Estimates from a network trained on simulations for real and hypothetical materials (not first-principles results).

When Mn2TiO4 in P4322 is calculated with ML-r2SCAN+U (remark: without LO-TO splitting), the highest optical phonon frequency at Γ is 675 cm-1.
When SrMn₂BGe in I4mm is calculated with ML-r²SCAN, the shear modulus G is 52 GPa.
We ran ML-r²SCAN on a (001) slab of Cu₂Au in C2/c and found that its Ead of C using r²SCAN is 3.89 eV.
We ran ML-HSE on Se on As's site in Be2SnSiAs4 in I-4 (remark: further charges may be stable) and found that its ε(+1/0) − Ev is 1.21 eV.
We ran ML-r²SCAN on Cr3B4 in Immm and found that its electrical resistivity at 300 K is 31.2 micro-ohm cm.
We ran ML-r²SCAN on Sr2SbGeSi2 in Fmmm and found that its formation energy per atom is -0.49 eV per atom.
We ran ML-r²SCAN on Zr₃Pt on an a-Al₂O₃ substrate (remark: a learned potential made the glass; this method failed a lab check) and found that its effective gate work function φm,eff is 3.70 eV.
When AsH₄In₄ICl₄ in Cm is calculated with ML-r²SCAN, the high-frequency dielectric constant ε∞ (r2SCAN) is 5.31.